* film of Ni on InAlAs2(001): ML-r2SCAN interface energy 0.8 J/m2
* film of ScAs on ZnS(110): ML-r2SCAN interface energy -0.2 J/m2
* ZrRu2 on CdTe(001): ML-r2SCAN interface energy 0.6 J/m2
* film of Mo3Ga on 4H-SiC(000-1): ML-r2SCAN interface energy 2.1 J/m2